Approximate values: calculated results with some random noise added.

In approximate HSE06, the top of the highest hop in which the guest moves associated with the Ga–vacancy pair moving on the Ti sublattice in titanium(IV) oxide (#141, anatase, -5 charge state) (remark: The guest and the vacancy have formal charges of one sign, so they may repel, and be kept together only by the definition) is about 2.2 eV.
Within approximate HSE06, the metastable transition level below conduction band (-1/-2) for a N dopant on an O site paired with a Ga dopant on a Hf site in ordered Hf$_{0.5}$Zr$_{0.5}$O$_{2}$ (#7, compositionally ordered alloy) comes to about 3.7 eV.
This section concerns the 2D heterostructure tin monosulfide/WTeS (remark: this method failed a lab check: barrier for holes), whose hole barrier from the lower sheet into the upper in approximate r2SCAN+rVV10 with HSE06 band edges is -1.1 eV.
According to approximate r2SCAN, the top of the highest hop in which the guest moves for the Ga–vacancy pair moving on the Cu sublattice in copper (#225, fcc) equals 0.72 eV.
For reference, the approximate HSE06 binding energy (positive if they attract) (between neutral defects) for O at an interstitial site paired with In at a substitutional site in c-elemental silicon is 0.75 eV.
If you need the migration barrier (in all three dimensions) for B$_\text{i}$ migration in germanium(IV) oxide (#152, α-quartz, +1 charge state), approximate r2SCAN gives about 2.8 eV.
In the case of β-Al0.5In0.25Ga1.25O3/β-Al1.5In0.25Ga0.25O3 on β-Al0.5In0.25Ga1.25O3(001), the electron barrier from the first layer into the second from approximate dielectric-dependent hybrid + spin-orbit coupling is 0.7 eV.
Turning to a rhodium (111) coating on gallium oxide (0001) (corundum type), the approximate r2SCAN+rVV10 with HSE06 band edges electron barrier amounts to about 2.21 eV.
In the approximate r2SCAN description of a tellurium divacancy in zinc-blende cadmium(II) telluride, the transition level above valence band (+4/+2) is about 0.15 eV.
Approximate r2SCAN puts the migration barrier (in all three dimensions) for Mo$_\text{i}$ migration in gallium monoarsenide (#216, zinc-blende, +2 charge state, unpaired electrons: 2) (remark: If the spin changes on the way, to 4 unpaired electrons, the barrier in r2SCAN could be as low as 1.17 eV; If the spin changes on the way, to 4 unpaired electrons, the barrier in HSE06 could be as low as 1.20 eV) at about 1.70 eV.
System: substitutional Bi on Ge or Si sites at the Si$_{0.5}$Ge$_{0.5}$/Si(001) interface (at a coverage of 0.84 × 10¹⁴ atoms cm⁻²) (remark: the alloy is an ordered stand-in); functional: approximate r2SCAN; segregation energy (from the interior of Si0.5Ge0.5): about -0.1 eV.
In this work, the segregation energy (from the interior of GaAs) for Se in place of As or P at the interface of In0.5Ga0.5P on GaAs(001) (1.56×10¹⁴ per cm²) at the approximate r2SCAN level is -0.17 eV.
The approximate r2SCAN+rVV10 number for the work of separation of a chromium (110) coating on orthorhombic perovskite-structured lanthanum scandate (100) (remark: this method failed a lab check: a work of adhesion's change between two substrates) is 2.09 J/m².
Entry for F-43m ZnS(110) on Ia-3 Gd2O3(110) (remark: 4f levels left out): approximate r2SCAN+rVV10 with HSE06 band edges valence offset (film less substrate) = about 1.68 eV.
